Estimates for ideal, clean interfaces

{"formula": "TmAu(110) [Pm-3m]/YMg(100) [Pm-3m] stack", "xc": "surrogate r2SCAN+rVV10", "work of separation (WoS) [J m-2]": 2.12}